Estimated by a model fitted to DFT

ML-HSE06 gives a Be atom occupying a C site beside substitutional Be on the C sublattice in diamond (remark: shallow levels aren't counted) a thermodynamic 0/-1 level above the valence band of 1.9 eV.